Estimates for ideal, clean interfaces

Calculations on orthorhombic Ir2Si (010) on cubic Li (100) with ML-estimated r2SCAN+rVV10 yield an interface separation energy of 3 J/m^2.
Calculations on Pnma MoGe2(101) on I-42m Cu2ZnGeSe4(103) with ML-estimated r2SCAN+rVV10 (remark: this method failed a lab check: work of separation) yield an interface separation energy of 1.3 J/m^2.
Calculations on Fd-3m LiGa(111) on Fm-3m NdTe(100) with ML-estimated r2SCAN+rVV10 yield an interface separation energy of 0.8 J/m^2.
With ML-estimated r2SCAN+rVV10, we obtain for Pnna SnWO4(010) on P63/mmc K3P(10-10) an interface separation energy of 0.9 J/m^2.
Calculations on monoclinic Zn3Mo2O9 (001) on rhombohedral RbTbSe2 (10-14) with ML-estimated r2SCAN+rVV10 yield an interface separation energy of 0.6 J/m^2.
Calculations on P6/mmm TaB2(10-11) on P63/mmc Zr3Al3C5(0001) with ML-estimated r2SCAN+rVV10 yield an interface separation energy of 2.5 J/m^2.
Calculations on rhombohedral Ti8C5 (01-12) on cubic Li (110) with ML-estimated r2SCAN+rVV10 yield an interface separation energy of 1.5 J/m^2.
Calculations on cubic Cu (100) on cubic Bi2Ru2O7 (110) with ML-estimated r2SCAN+rVV10 yield an interface separation energy of 2 J/m^2.
Calculations on cubic Li (110) on hexagonal BaAl2O4 (10-10) with ML-estimated r2SCAN+rVV10 (remark: this method failed a lab check: work of separation) yield an interface separation energy of 1.8 J/m^2.
With ML-estimated r2SCAN+rVV10, we obtain for Ce(111) on NbB(010) (CrB structure) (remark: this method has passed no lab check, and failed one on pairs that react) a work of interfacial separation per unit area of 3.4 J/m^2.
Calculations on cubic Ta (100) on cubic LiF (100) with ML-estimated r2SCAN+rVV10 (remark: this method failed a lab check: work of separation) yield an interface separation energy of 0.4 J/m^2.
Calculations on P4/mmm MnIr(110) on P63mc CdS(10-10) with ML-estimated r2SCAN+rVV10 (remark: this method failed a lab check: work of separation) yield an interface separation energy of 1.7 J/m^2.
Calculations on orthorhombic V3B4 (001) on tetragonal GeO2 (100) with ML-estimated r2SCAN+rVV10 (remark: this method failed a lab check: work of separation) yield an interface separation energy of 3.6 J/m^2.
Calculations on hexagonal V2AlC (0001) on hexagonal WC (10-10) with ML-estimated r2SCAN+rVV10 yield an interface separation energy of 6.4 J/m^2.
With ML-estimated r2SCAN+rVV10, we obtain for tetragonal TaNi2 (001) on tetragonal TbVO4 (110) (remark: this method failed a lab check: work of separation) an interface separation energy of 1.6 J/m^2.
With ML-estimated r2SCAN+rVV10, we obtain for orthorhombic Pd2B (101) on rhombohedral CaPtF6 (01-12) (remark: this method failed a lab check: work of separation) an interface separation energy of 0.7 J/m^2.